| Formula | Symmetry | Theory | Remark | Predicted bandgap energy [eV] |
|---|---|---|---|---|
| YCsZn2Si2 | P-3m1 | ML-r²SCAN | - | 0.00 |
| LuTe | P63/mmc | ML-r2SCAN+rVV10 | - | 0.00 |
| double perovskite TaLa2LiO6 | - | ML-r²SCAN | - | 4.60 |
| Cu2Zr5 | C2/c | ML-r²SCAN | - | 0.00 |
| Mg3RhO6 | Ia-3 | ML-r²SCAN | - | 0.43 |
| NdO2H2Br | P21/m | ML-r²SCAN | 4f levels left out | 4.68 |
| Ga2InLa8 | Immm | ML-r²SCAN | - | 0.00 |
| Al2Ni4Ta | Cmmm | ML-r²SCAN | - | 0.00 |